Approximate values from a learned model for possibly hypothetical materials (not calculations)

When BaScAlPS6 (space group Pm) is calculated with ML-r²SCAN, the isotope-pure κ_ph at T = 300 K, averaged over directions (BTE, r2SCAN) is 1.24 W/m·K.
When YP3O9·3H2O (space group P-6) is calculated with ML-HSE06, the ion-clamped dielectric constant is 2.40.